{"formula": "Fm-3m PbS(100) on Cmcm Ta3N5(001)", "xc": "ML-r2SCAN+rVV10 with HSE06 band edges", "barrier height for holes going from PbS to Ta3N5 [eV]": 0.9}
{"formula": "GaN with an amorphous Ho0.7Ta0.3O1.8 overlayer", "xc": "ML-r2SCAN with hybrid band edges", "remark": "a learned potential made the glass; this method failed a lab check; 4f levels left out", "conduction band offset (Ho0.7Ta0.3O1.8 relative to GaN) [eV]": 1.6}
{"formula": "AlSr2KSb2Se", "sg": "P2/m, No. 10", "case": "neutral selenium vacancy, Se-rich chemical potentials", "xc": "ML-r2SCAN", "defect formation energy [eV]": 5.1}
{"formula": "C8H7O2RbTe", "sg": "P21/c", "xc": "ML-r2SCAN+rVV10", "average electron effective mass [m0]": 4}
{"formula": "cubic CdO(100)/tetragonal Cu2ZnSnS4(001)", "xc": "ML-r2SCAN+rVV10", "remark": "this method failed a lab check", "ideal work of separation [J/m2]": 1.1}
{"formula": "Rh2ZnTi", "sg": "P4/mmm, No. 123", "xc": "ML-r2SCAN", "ħω_p [eV]": 2.8}
{"formula": "Ni(100)/1L SnO junction", "xc": "ML-r2SCAN+rVV10 with HSE06 band edges", "remark": "this method failed a lab check", "electron injection barrier [eV]": 1.9}
{"formula": "Ti4WC4N", "sg": "P63/mmc", "xc": "ML-r2SCAN", "G [GPa]": 216}
{"formula": "Zr7HfBi16O40", "sg": "Cm, No. 8", "xc": "ML-r2SCAN", "remark": "without LO-TO splitting", "highest-frequency Γ mode without LO–TO splitting [cm^-1]": 732}
{"formula": "GaN with an amorphous Y0.8Ac0.2O1.5 overlayer", "xc": "ML-r2SCAN with hybrid band edges", "remark": "a learned potential made the glass; this method failed a lab check", "conduction band offset (Y0.8Ac0.2O1.5 relative to GaN) [eV]": 1.4}
{"formula": "ScYBr6F4", "sg": "P63/mmc, No. 194", "xc": "ML-r2SCAN+rVV10", "hole eff. mass [m0]": 1.4}
{"formula": "(1 1 0)-oriented PtHo3 surface", "sg": "Pnma, No. 62", "xc": "an ML model of the study of adsorption in HSE06+D4 (starting from r2SCAN's structures)", "energy of adsorption of hydrogen from D4-corrected HSE06 [eV]": -1.3}
{"formula": "Ta host with As solute at T = 850 K", "xc": "ML-r2SCAN", "grain-boundary segregation free energy ΔG_seg [eV]": -1.4}
{"formula": "CaTiO3(001) (orthorhombic perovskite structure)/Na(110) interface", "xc": "ML-r2SCAN+rVV10", "remark": "this method failed a lab check", "ideal work of separation [J/m2]": 0.8}
{"formula": "Zr in Ru at 650 K", "xc": "ML-r2SCAN", "grain-boundary segregation free energy ΔG_seg [eV]": -0.6}
{"formula": "LiNaRb2Te2", "sg": "Ibam, No. 72", "case": "tellurium vacancy", "xc": "ML-DD-RSH-CAM", "remark": "further charges may be stable", "ε(0/-) − E_v [eV]": 3.8}
{"formula": "amorphous Si-Al-B-O-N (cation ratio Si:Al:B = 59:37:4, N/(N+O) = 0.11)", "xc": "ML-r2SCAN with HSE06's shift", "remark": "a learned potential made the glass; this method failed a lab check", "predicted optical band gap (Tauc) [eV]": 6.1}
{"formula": "NiAs contact to AlGaN2(10-10)", "xc": "ML-r2SCAN", "interfacial energy [J/m2]": 1.9}
{"formula": "P2TeS8", "sg": "Cm", "xc": "ML-r2SCAN+rVV10", "hole eff. mass [m0]": 1.9}
{"formula": "elemental phosphorus", "sg": "R-3m, No. 166", "case": "dilute limit of Hf doping", "xc": "ML-r2SCAN+rVV10", "enthalpy of dissolution of the solute from its elemental form [eV]": -0.6}
{"formula": "C3H10N10O2", "sg": "P-1, No. 2", "xc": "ML-r2SCAN+rVV10", "average electron effective mass [m0]": 11}
{"formula": "(1 0 1)-oriented Ir2Ru surface", "sg": "Immm, No. 71", "xc": "ML-RPBE", "energy of oxygen adsorption with the revised Perdew–Burke–Ernzerhof (RPBE) functional [eV]": 0.5}
{"formula": "PtSb", "sg": "P2", "xc": "ML-r2SCAN", "predicted energy band gap [eV]": 0.0}
{"formula": "In12Zn6GeSe20S3", "sg": "P1, No. 1", "xc": "ML-r2SCAN", "G [GPa]": 17}
{"formula": "stack with a mixed oxide of gadolinium (75%) and indium (25%) between amorphous SiO2 and amorphous HfO2", "xc": "ML-r2SCAN", "remark": "a learned potential made the glass; this method failed a lab check; the HfO2 is largely crystalline", "threshold voltage shift [V]": -0.37}
{"formula": "Mn7P4", "sg": "P-6m2", "xc": "ML-r2SCAN", "bulk modulus K [GPa]": 110}
{"formula": "(1 1 -1)-oriented HgTi2O2 surface", "sg": "C2/m, No. 12", "xc": "ML-r2SCAN+U", "γ_surf [J/m2]": 0.9}
{"formula": "Bi2Sb3Se3", "sg": "P1, No. 1", "xc": "ML-r2SCAN+rVV10", "predicted energy band gap [eV]": 0.0}
{"formula": "ZnFe2O4", "sg": "Fd-3m", "case": "neutral O vacancy, O-rich", "xc": "ML-r2SCAN+U", "defect formation energy [eV]": 4.4}
{"formula": "Co10Ta2LaB4", "sg": "P41212, No. 92", "xc": "ML-r2SCAN", "G [GPa]": 110}
{"formula": "Sn2RhBa2", "sg": "C2/m, No. 12", "xc": "ML-r2SCAN", "predicted energy band gap [eV]": 0.0}
{"formula": "Nb2Ta2Sb", "sg": "I4/m, No. 87", "xc": "ML-r2SCAN", "ħω_p [eV]": 3.5}